| compound | symmetry | theory | frequency of the highest phonon mode [1/cm] |
|---|---|---|---|
| MgFe2Ge2 | I4/mmm | ML-r²SCAN | 315 |
| SnP2O6F2 | P-3 | ML-r2SCAN+rVV10 | 1266 |
| Sr3BaS4 | Cmmm | ML-r2SCAN+rVV10 | 285 |
| Cs5NiO4 | Pbca | ML-r2SCAN+U | 621 |
| Hf3Tl4PdF16 | I4/mcm | ML-r²SCAN | 608 |
| CaHo2S4 | Pnma | ML-r²SCAN | 349 |
| AlPS4 | I-4 | ML-r²SCAN | 602 |
| Ba3MgO4 | P42/mcm | ML-r²SCAN | 637 |